Properties predicted by machine learning for real and hypothetical materials (not calculations).

When an Au (111)/CaMnO3 (010) Schottky contact is calculated with ML-r2SCAN+rVV10 with HSE06 band edges (remark: this method failed a lab check), the barrier height Φ_Bn is 0.05 eV.
We ran ML-r2SCAN+rVV10 with HSE06 band edges on Fd-3m TiW(100) [bcc (100)] on P-4m2 InGaSb2(112) [zincblende (110)] (remark: this method failed a lab check) and found that its barrier height Φ_Bn is 0.05 eV.